A fitted model's guesses for known or invented materials:

Crystal	Symmetry	System	Functional	Remark	Result
Mg16S15Cl	I-43m	(100) surface	ML-r²SCAN	-	work function 3.62 eV
Y2Zr3Si4	P41212	(103) surface	ML-r²SCAN	-	work function 3.56 eV
W₁₂SiB₃₅	C2, #5	-	ML-r²SCAN	-	resistivity at 300 K 27.2 μΩ cm
CaNi2Si2	I4/mmm	(001) surface	ML-RPBE	-	adsorption energy of H by RPBE -0.17 eV
monolayer ZrSe2 on Sb(01-12)	-	-	ML-r2SCAN+rVV10 with HSE06 band edges	this method failed a lab check	electron barrier 0.23 eV
amorphous Sc–Si–Sr–O–N (21.5 at.% Sc, 15.6 at.% Si, 2 at.% Sr, 51.8 at.% O and 9.1 at.% N)	-	-	an ML model of a learned potential	-	density 3.36 g/cm³
TaRh	Cmcm, #63	(010) surface	ML-PBEsol	-	work function 4.59 eV
Sn(100)/PdCu₃(110)	-	-	ML-r2SCAN+rVV10	this method failed a lab check	work of separation 2.61 J/m²
Hg₃PSe₄	Pmn2₁, #31	P–Se antisite pair, charge: 0	ML-r²SCAN	-	energy to exchange two nearby atoms 1.47 eV
YInO₃–SrTiO₃ heterointerface, coherently strained to (001)-oriented SrTiO₃	-	-	an ML model of a dielectric-dependent hybrid + SOC	this method failed a lab check	electron barrier from the first layer into the second -1.43 eV
film of amorphous Ga₀.₅Si₀.₅O₁.₀₇N₀.₄₆ on Si	-	-	ML-r2SCAN with hybrid band edges	a learned potential made the glass; this method failed a lab check	electron barrier 0.73 eV
Mn₂CoSi	F4̄3m, #216	(110) surface	ML-RPBE	-	adsorption energy of OOH by RPBE 2.71 eV
amorphous Si–Sr–O–N (31.6 at.% Si, 6.9 at.% Sr, 44.3 at.% O and 17.2 at.% N)	-	-	an ML model of a learned potential	-	density 2.93 g/cm³
amorphous Ga25Si13Se44Te18	-	-	an ML model of a learned potential	-	density 4.25 g/cm³
amorphous Sb19S23Se47Te11	-	-	ML-r2SCAN+D3	a learned potential made the glass	formation energy -0.02 eV/atom
Pt3AuBi8	R-3	-	ML-r²SCAN	-	resistivity at 300 K 29.6 μΩ cm